Ca<sub>2</sub>Ge<sub>2</sub>Bi [P4/mbm]
functional: ML-r2SCAN meta-GGA
absorptive part of the interband relative permittivity at 5 eV: 6.70